Estimates, from a fitted model

Columns: ML-estimated second-order elastic constant C13 [GPa]; ML-estimated room-temperature thermal conductivity [W/m·K]; ML-estimated Debye temperature θ_D [K]; ML-estimated Young's modulus [GPa]
Tl2Ag: 39.0 33 112 26.4
Li4Ge3O10: 43.6 5.6 509 107
Zn2SnS4 (R-3): 32.9 2.3 265 56
GdIn2: 39.6 13 202 77
ZnCdInGaS5: 38.7 2.3 263 61
LiSmTiO4: 77 2.0 512 171
Sc2SeO6: 106 6.2 571 186
MnGa2: 32.8 12 378 150
Ba9C3N2: 12.2 0.9 134 25.6
ZrRh2Al2C: 130 9 372 208
AuGe2 (P63/mmc): 58 20 234 89
CoIrPt2PbO7: 138 4.0 317 165
FeHI3: 7.9 1.2 128 21.1
Ni2B0.2Sn0.8: 124 24 314 148
Mn6Si: 40.7 8 459 196
GaAsSe4: 19.8 1.6 184 31.9